ML-DFT (r2SCAN) predicts that Ba$_2$Pd$_6$InSn [#12] has a crystallographic density D$_x$ of 7.96 g/cc.

ML-r²SCAN+rVV10 with HSE06 band edges gives a missing silver atom ($\mathrm{v_{Ag}}$) in AgSrInSe$_3$ [#8] (at the chemical potential limit most favorable to the defect) (remark: further charges may be stable) a formation energy E$_f$ of the defect with charge 0 for a Fermi level at the top of the valence band of 0.52 eV.

ML-DFT (r2SCAN) predicts that Cs$_3$KF$_4$ [#65] has a predicted minimum direct band gap of 6.07 eV.

ML-DFT (r2SCAN) gives Fr3Zr2Sn2Rh3S6O32 [P-3] a density of states effective mass for electrons of 12.4 m_e.

ML-DFT (r2SCAN) predicts that Ca$_2$Au$_4$In$_3$ [#64] has a cohesive energy including spin-orbit coupling of 3.43 eV/atom.

ML-r²SCAN+rVV10 shifted to the HSE06 gap gives Ba$_2$MgCl$_6$ [#14] a V-number of 47.5.

ML-DFT (r2SCAN) predicts that RbAcO$_2$ [#166] has a maximum phonon gap width Δω$_{max}$ of 22 1/cm.

ML-DFT (r2SCAN) gives V$_4$Ru$_5$Cu [#123] a ħω of the lowest plasmon of 10.8 eV.

ML-r²SCAN+rVV10 predicts that TaVTe$_3$ [#11] has a predicted band gap with SOC of 0.00 eV.

ML-r²SCAN+rVV10 and r²SCAN predicts that ZnGaAlTe$_2$Se$_2$ [#1] has a maximum thin-film energy harvesting figure of merit of 0.08 GPa.

ML-r²SCAN+U predicts that LuSc$_3$Fe$_4$O$_{12}$ [#87] has a valence-band separation E$_{v1}$ − E$_{v2}$ within the VBM spin channel of 0.010 eV.

ML-DFT (r2SCAN) predicts that Ag3SbIr6Pd3Au17 [Immm] has an elastic anisotropy index Aᵁ of 0.92.